Machine-learning estimates, not calculations

| formula | case | functional | binding energy (positive if they attract) (B_Hf(-1) + Ni_i(0) → B_Hf–Ni_i(-1)) [eV] |
|---|---|---|---|
| baddeleyite-type hafnium oxide | pair made of a nickel interstitial defect and boron replacing hafnium | surrogate HSE06 | 1.65 |